According to ML-r2SCAN, Pb₃SiO₈ (space group P3₁21) has a bulk modulus of 47 GPa.